A fitted model's guesses for possibly hypothetical materials (not simulated directly):

crystal	space group	case	theory	remark	result
Ccce AuSn4(010) deposited on R-3m CsICl2(11-20)	-	-	ML-r2SCAN+rVV10	this method failed a lab check	work of separation 0.35 J/m2
TiV3O8	Cc	-	ML-r2SCAN+U and HSE06	-	static εr 20.0
BPt	Cmcm	-	ML-DFT-PBEsol	-	electrical resistivity at 300 K 13.7 μΩ-cm
InAs	F-43m	substitutional Mn impurity at the In site	ML-r2SCAN+rVV10 with HSE06 band edges	further charges may be stable	(−/0) acceptor level above the valence band 0.18 eV